Calculated results with some random noise added

1. α-quartz SiO2, complex of the silicon vacancy and a Li_i interstitial: approximate HSE06 (remark: v_Si(-3) may not be converged) energy lowering upon pairing, v_Si(-3) + Li_i(+1) → v_Si–Li_i(-2) 5.47 eV